Predictions of a model fitted to DFT for known or invented materials (not first-principles results).

With ML-HSE06 with spin–orbit coupling, we obtain for Al0.0625Ga0.9375As0.25Sb0.75/Zn0.1875Cd0.25Mg0.5625S0.4375Se0.1875Te0.375, pseudomorphic on AlAs0.25Sb0.75(001) (remark: this method failed a lab check) a VBO (Al0.0625Ga0.9375As0.25Sb0.75 − Zn0.1875Cd0.25Mg0.5625S0.4375Se0.1875Te0.375) of 1.41 eV.